According to ML-r2SCAN and HSE06, RbIn(SeO$_{4}$)$_{2}$ (space group #148) has an ε(0) of 6.8.
At the ML-DFT-r2SCAN level, strontium aluminum niobium oxide (Sr$_{4}$AlNbO$_{8}$) (space group #14) shows an ε(0) of 21.5.
At the ML-DFT-r2SCAN level, double perovskite Sr$_{2}$ZnUO$_{6}$ shows an ε(0) of 16.6.
At the ML-DFT-r2SCAN level, LiYCdWN$_{4}$ (space group #2) shows an ε(0) of 13.4.
At the ML-DFT-r2SCAN level, cesium yttrium telluride (CsYTe$_{2}$) (space group #194) shows an ε(0) of 11.6.
According to ML-r2SCAN+U and HSE06, tetragonal spinel CdMn$_{2}$O$_{4}$ has an ε(0) of 11.5.
According to ML-r2SCAN+rVV10 and HSE06, C$_{16}$H$_{12}$Cl$_{2}$NiN$_{8}$ (space group #2) has an ε(0) of 3.89.
At the ML-DFT-r2SCAN level, Sc6WO12 (space group R-3) shows an ε(0) of 29.4.
According to ML-r2SCAN+U and HSE06, LiCrHP$_{2}$O$_{7}$ (space group #2) has an ε(0) of 6.25.
According to ML-r2SCANh, lanthanum bismuth oxide (LaBiO$_{3}$) (space group #161) has an ε(0) of 22.7.
According to ML-r2SCAN and PBEsol+U, Lu6MnGe2Se14 (space group P3) has an ε(0) of 17.9.
According to ML-HSEsol, HgBeTe₂ (space group I4̄2d) has an ε(0) of 13.1.
At the ML-r2SCAN, with HSE06's ε∞ level, UAsO$_{4}$ (space group #15) shows an ε(0) of 17.4.
At the ML-r2SCAN and r2SCAN+rVV10 level, rubidium nickel palladium sulfide (Rb$_{2}$NiPd$_{2}$S$_{4}$) (space group #69) shows an ε(0) of 9.4.
At the ML-DFT-r2SCAN level, LiInP$_{2}$O$_{7}$ (space group #4) shows an ε(0) of 6.13.
According to ML-r2SCAN+U and HSE06, cobalt bismuth oxide (CoBiO$_{3}$) (space group #148) has an ε(0) of 13.5.